Within ML-r²SCAN+rVV10 with HSE06 band edges, the CaF2(110)–Ir(001) interface is found to have an electron injection barrier of 4.9 eV.
the MoO3(100)–Cd(0001) interface was studied in ML-r²SCAN+rVV10 with HSE06 band edges, where its electron injection barrier equals 0.4 eV.
Within ML-r²SCAN+rVV10 with HSE06 band edges, the LiF(001)–Ta(110) interface is found to have an electron injection barrier of 5.0 eV.
the β-silicon nitride-structured Si3N4(0001)–RuAl(110) interface was studied in ML-r²SCAN+rVV10 with HSE06 band edges, where its electron injection barrier equals 3.9 eV.